Estimated by a model fitted to DFT

## AgMg (110) on MoC (10−10)
surrogate r2SCAN+rVV10 results
remark: this method has passed no lab check, and failed one on pairs that react
work of separation: 2.6 J/m²

## LaNi2 (100) (Fd-3m) deposited on KBr (100) (Fm-3m)
surrogate r2SCAN+rVV10 results
remark: this method failed a lab check: work of separation
work of separation: 0.3 J/m²

## R-3c Ni3C(01-12) on P-31c Ti3O(0001)
surrogate r2SCAN+rVV10 results
work of separation: 5.3 J/m²

## LiC (011) (Immm) deposited on C (100) (Fd-3m)
surrogate r2SCAN+rVV10 results
work of separation: 1.5 J/m²

## ZrTe (10-10) (P-6m2) deposited on K2Se3 (110) (Cmc21)
surrogate r2SCAN+rVV10 results
remark: this method failed a lab check: work of separation
work of separation: 0.3 J/m²

## I4/mmm Pt2Si(101) on Ibam SiSe2(110)
surrogate r2SCAN+rVV10 results
remark: this method failed a lab check: work of separation
work of separation: 0.4 J/m²

## CrSi2 (10-10) (P6222) deposited on SnSe (010) (Cmcm)
surrogate r2SCAN+rVV10 results
work of separation: 1.6 J/m²

## Bi (0001) (R-3m) deposited on FeCo (110) (Pm-3m)
surrogate r2SCAN+rVV10 results
work of separation: 1.4 J/m²